Within ML-r2SCAN, tetragonal Sc4AlPt5 (space group P4/mmm, no. 123) is found to have an E_f of -1.24 eV atom⁻¹.

hexagonal Pt4InBiTe2 (space group P-6m2, no. 187) was studied in ML-r2SCAN, where its E_f equals -0.32 eV atom⁻¹.

hexagonal TiReOs6 (space group P-6m2, no. 187) was studied in ML-r2SCAN, where its E_f equals -0.15 eV atom⁻¹.

tetragonal Ge2Ir5AlSi2 (space group P4/mbm, no. 127) was studied in ML-r2SCAN, where its E_f equals -0.50 eV atom⁻¹.

monoclinic MgPdSi2 (space group P21/m, no. 11) was studied in ML-r2SCAN, where its E_f equals -0.31 eV atom⁻¹.

tetragonal W3B4 (space group I4/mmm, no. 139) was studied in ML-revTPSS, where its E_f equals -0.24 eV atom⁻¹.

Within ML-r2SCAN, Ti5AlSb2 (space group P63) is found to have an E_f of -0.53 eV atom⁻¹.

cubic Ba6NiAlAu2 (space group P-43m, no. 215) was studied in ML-r2SCAN, where its E_f equals -0.30 eV atom⁻¹.

Within ML-r2SCAN+rVV10, monoclinic Mg2BeCd2Te4Se (space group P21, no. 4) is found to have an E_f of -0.77 eV atom⁻¹.

tetragonal LaCo2Si2 (space group I4/mmm, no. 139) was studied in ML-r2SCAN, where its E_f equals -0.65 eV atom⁻¹.

trigonal Y2Lu2In2O9 (space group P-3c1, no. 165) was studied in ML-r2SCAN+rVV10, where its E_f equals -3.19 eV atom⁻¹.

rhombohedral Ni2PtSi4 (space group R-3m, no. 166) was studied in ML-PBEsol, where its E_f equals -0.56 eV atom⁻¹.